Estimates, from a fitted model

Columns: ML-estimated band gap [eV]; ML-estimated thermal conductivity [W/(m K)]; ML-estimated characteristic Debye temperature [K]
CsYCd0.8Hg0.2Se3 2.45 0.67 169
P0.06As1.94Se3 1.92 1.2 177
PrP2SbO8 4.84 1.9 373
YbCd3P3 1.04 2.7 256
Ba0.05Sr1.95ZnWO6 3.65 2.5 366
Ca3Co3Br2O12 2.56 1.8 370
Bi0.73Sb1.27O3 2.94 1.5 249
Al4As4HgS 1.92 3.2 304
CaCuClO 3.37 2.6 287
Te0.25W0.75O2 1.52 4.5 285
SbTeOs0.3Sn0.7 0.24 1.0 202
Cs2Zn(TiS3)2 1.71 0.75 220
RbScTe2 1.70 1.5 195
LiMg2AlSe4 4.00 3.0 269
Ca0.9Sr0.1F2 11.07 5.2 483
Ni(GeP)3 0.74 4.9 427